crystal & space group & case & theory & remark & result \\
\hline
Ba2Ca6Mg & C2/m & - & ML-r²SCAN & - & highest plasma frequency 2.3 eV \\
CuZnGaSe3 & #8 & N dopant on a Se site, in the growth that favours it most & ML-r2SCAN with HSE06 band edges & further charges may be stable & formation energy with Fermi level at valence band top (charge -1) 2.4 eV \\
NaSr2IO6 & Fm-3m & - & ML-r2SCAN+rVV10 & - & cohesive energy 4.4 eV/atom \\
Pd2ScSn & #225 & neutral vacancy on the Sn sublattice, Sn-rich & ML-r²SCAN & - & unrelaxed formation energy 2.9 eV \\